Machine-learning estimates for known or invented materials (not first-principles results)

Crystal & Symmetry & Functional & Result \\
\hline
Nd$_6$YAlI$_9$N$_5$ & P2$_1$2$_1$2$_1$, No. 19 & ML-HSE06 & electronic dielectric constant 5.16 \\
SrCuSF & P4/nmm & ML-HSE06 & electronic dielectric constant 4.55 \\
barium tungsten oxide Ba$_2$WO$_5$ & P4mm, No. 99 & ML-r2SCAN & high-frequency dielectric constant ε$_∞$ (r2SCAN) 3.65 \\
barium tantalum oxide Ba$_2$TaO$_5$ & I4mm, No. 107 & ML-r2SCAN & electronic dielectric constant 3.90 \\
Lu(OH)Se & P2$_1$/m, No. 11 & ML-r2SCAN & high-frequency dielectric constant ε$_∞$ (r2SCAN) 5.18 \\
Al11GaMo4O24 & P-1 & ML-r2SCAN & high-frequency dielectric constant ε$_∞$ (r2SCAN) 3.86 \\
Zn(SH)Br & P6$_3$mc, No. 186 & ML-HSE06 & electronic dielectric constant 3.75 \\
CsScTi15O32 & Pmm2 & ML-B3LYP & electronic dielectric constant 4.02 \\
Ba4Ca8Ta2Ag2O19 & P-6 & ML-r2SCAN and HSE06 & electronic dielectric constant 4.22 \\
Ni(AsF$_6$)F & Imma, No. 74 & ML-HSE06 & electronic dielectric constant 1.98 \\
MgZn2O4 & I41/a & ML-HSE06 & electronic dielectric constant 4.10 \\
actinium beryllium oxide Ac$_4$Be$_3$O$_9$ & Aem2, No. 39 & ML-HSE06 & electronic dielectric constant 3.76 \\